Approximate values from a learned model for real and hypothetical materials (not simulated directly)

Crystal	Symmetry	Theory	Stiffness coefficient c13 [GPa]
Mg₂Ge₄PtW₂	Amm2	ML-r²SCAN	89
Sb6C5O	C2/m	ML-r²SCAN	23
TiNbV2O9Cl	P4/n	ML-r2SCAN+U	21
Ti₂MoZr₂	P4/mbm	ML-r²SCAN	95
WPd3	P63/mmc	ML-r²SCAN	152
Ti₂CoPtAg₂In₂	P4̄m2	ML-r²SCAN	130
K₆MgF₈	R3̄	ML-r2SCAN+U	25
CoIrF₆	R3̄	ML-r2SCAN+U	36